Estimated by a model fitted to DFT

ScRh3(111) on Ac(100)
functional: ML-estimated r2SCAN+rVV10
work of interfacial separation: 3.09 J/m^2

CuAlSe2(101) on MnO2(110)
functional: ML-estimated r2SCAN+rVV10
work of interfacial separation: 1.46 J/m^2

R-3 La4Ti3O12(0001) on I-42d AgInTe2(001)
functional: ML-estimated r2SCAN+rVV10
work of interfacial separation: 0.42 J/m^2

Os(0001) on SnO2(110) (rutile structure)
functional: ML-estimated r2SCAN+rVV10
remark: this method failed a lab check: a work of adhesion's change between two substrates
work of separation (WoS): 2.03 J/m^2

FeAl6(001) on MgAu(100)
functional: ML-estimated r2SCAN+rVV10
work of interfacial separation: 2.55 J/m^2

Cu3VS4(110) on CdF2(110)
functional: ML-estimated r2SCAN+rVV10
work of interfacial separation: 0.81 J/m^2

TiSi2(010) (Fddd) on BaMoO3(111)
functional: ML-estimated r2SCAN+rVV10
work of interfacial separation: 2.83 J/m^2

RbH(110) on ScF3(110)
functional: ML-estimated r2SCAN+rVV10
work of interfacial separation: 1.36 J/m^2

hexagonal YSi2(11-20) on Y4C5(100)
functional: ML-estimated r2SCAN+rVV10
work of interfacial separation: 1.23 J/m^2

Zr3O(10-11) on Nb3B2(100)
functional: ML-estimated r2SCAN+rVV10
work of interfacial separation: 4.07 J/m^2

BaCu2S2(100) on ThO2(111)
functional: ML-estimated r2SCAN+rVV10
work of interfacial separation: 1.02 J/m^2

CoGa3(001) on Cu2GeTe3(010)
functional: ML-estimated r2SCAN+rVV10
work of interfacial separation: 1.26 J/m^2

ScB2(10-11) on TmMg(110)
functional: ML-estimated r2SCAN+rVV10
work of interfacial separation: 2.75 J/m^2

B(01-12) on SiO2(110) (I-42d)
functional: ML-estimated r2SCAN+rVV10
work of interfacial separation: 3.35 J/m^2

HfN(100) on ZrSi2(010)
functional: ML-estimated r2SCAN+rVV10
work of interfacial separation: 2.66 J/m^2

Cu3NbSe4(110) on GaP(110)
functional: ML-estimated r2SCAN+rVV10
work of interfacial separation: 0.9 J/m^2

YSb(100) on BaZrO3(110)
functional: ML-estimated r2SCAN+rVV10
remark: this method failed a lab check: work of separation
work of interfacial separation: 1.39 J/m^2

WC(10-11) on Sr3V2O8(01-12)
functional: ML-estimated r2SCAN+rVV10
remark: this method failed a lab check: work of separation
work of interfacial separation: 1.45 J/m^2

P6222 NbGe2(10-10) on R-3m KErS2(10-14)
functional: ML-estimated r2SCAN+rVV10
remark: this method failed a lab check: work of separation
work of interfacial separation: 1.06 J/m^2

interface between Ru(0001) and Ca-terminated orthorhombic perovskite-type CaSnO3(010)
functional: ML-estimated r2SCAN+rVV10
remark: this method failed a lab check: a work of adhesion's change between two substrates
work of separation (WoS): 1.16 J/m^2

Ti(10-11) on trigonal SiO2(10-10)
functional: ML-estimated r2SCAN+rVV10
remark: this method failed a lab check: work of separation
work of interfacial separation: 3.89 J/m^2

Pd3Sn(111) on ZrS2(0001)
functional: ML-estimated r2SCAN+rVV10
remark: this method failed a lab check: work of separation
work of interfacial separation: 0.84 J/m^2

Sr2Ru3O10(100) on NbBO4(100)
functional: ML-estimated r2SCAN+rVV10
remark: this method failed a lab check: work of separation
work of interfacial separation: 0.83 J/m^2

Nb(100) on BaMg2Bi2(0001)
functional: ML-estimated r2SCAN+rVV10
remark: this method failed a lab check: work of separation
work of interfacial separation: 1.9 J/m^2

Cu3Al(001) on Au(100)
functional: ML-estimated r2SCAN+rVV10
work of interfacial separation: 2.72 J/m^2

LaSb(100) on Fe(100)
functional: ML-estimated r2SCAN+rVV10
work of interfacial separation: 1.85 J/m^2

Pd7Se2(10-1) on V3Ge(100)
functional: ML-estimated r2SCAN+rVV10
work of interfacial separation: 4.05 J/m^2

interface between CuPd(110) and rock salt-type KCl(001)
functional: ML-estimated r2SCAN+rVV10
remark: this method failed a lab check: a work of adhesion's change between two substrates
work of separation (WoS): 0.54 J/m^2

CoGa(111) on NbAs2(20-1)
functional: ML-estimated r2SCAN+rVV10
work of interfacial separation: 3 J/m^2

R-3m Sb(01-15) on Fm-3m Ni(100)
functional: ML-estimated r2SCAN+rVV10
work of interfacial separation: 2.53 J/m^2

interface between Ir(111) and TaN(10−11) (ε-TaN type)
functional: ML-estimated r2SCAN+rVV10
remark: this method has passed no lab check, and failed one on pairs that react
work of separation (WoS): 3.82 J/m^2

TbZn(100) on SrZn2P2(0001)
functional: ML-estimated r2SCAN+rVV10
remark: this method failed a lab check: work of separation
work of interfacial separation: 2.17 J/m^2